These calculated values have been blurred a little, so none is exact.

In the case of interstitial nitrogen (N$_\text{i}$) diffusion in orthorhombic TiSi$_{2}$ (Fddd, no. 70, C54), the upper bound on the 3D migration barrier from approximate r²SCAN is 0.93 eV.
Approximate r²SCAN predicts the shift of the VBO and CBO (Al$_{0.5}$Ga$_{0.5}$As − GaAs) for In in place of Al or Ga at the interface of Al0.5Ga0.5As on GaAs(001) (0.78×10¹⁴ per cm²) to be about 0.02 eV.
For the O$_\text{i}$–O$_\text{i}$ center in A-type La$_{2}$O$_{3}$, approximate HSE06 gives the pair binding energy (positive means attraction) for neutral pair from neutral constituents as about -0.50 eV.
The 3D migration barrier obtained with approximate r²SCAN for interstitial phosphorus (P$_\text{i}$) diffusion in cubic Y$_{2}$O$_{3}$ (Ia$\bar{3}$, no. 206, bixbyite, +5 charge state) (remark: r2SCAN's barrier changed by -0.50 eV from the smaller supercell to the larger, so it may not be converged in the cell's size) is 2.80 eV.
The value we adopt for the approximate PBE0 pair binding energy (positive means attraction) for (C$_\text{B}$–C$_\text{N}$)[+] from C$_\text{B}$[+] + C$_\text{N}$[0] of the C$_\text{B}$–C$_\text{N}$ center in c-BN is 1.0 eV.
The 3D migration barrier obtained with approximate r²SCAN for Cr migration by the interstitial mechanism in BeO (P63mc, wurtzite, charge 0, unpaired electrons: 4) is 1.5 eV.
The approximate r²SCAN+rVV10 with HSE06 band edges prediction for the valence band step from LaOBr to MoSeTe of a bilayer with LaOBr on top of MoSeTe (remark: this method failed a lab check: barrier for holes) is about 3.2 eV.
Our approximate r²SCAN+rVV10 with HSE06 band edges estimate of the valence band step from PbI$_{2}$ to GaSe for PbI2 on GaSe (remark: this method failed a lab check: barrier for holes) is 1.02 eV.
